Estimates, from a fitted model

For each compound: ML-estimated Poisson's ratio; ML-estimated bulk modulus [GPa]; ML-estimated Debye temperature [kelvin]; ML-estimated formation enthalpy [eV/atom]
Hf3AlCO = 0.23 189 387 -1.46
NbPO4 = 0.24 60 454 -2.65
cubic Hg0.9Pb0.1 (space group Im-3m, cubic) = 0.42 34.1 80.7 -0.03
Sr3Mn(CN)3 = 0.31 62 303 -0.67
Ta0.513Nb0.027Fe0.37Al0.09 = 0.29 217 346 -0.18
Ga3BC3 = 0.23 134 567 0.09
Cr0.95Mn0.05 = 0.22 162 600 0.07
SiC1.017B0.0171Al0.0019 = 0.17 211 1085 -0.33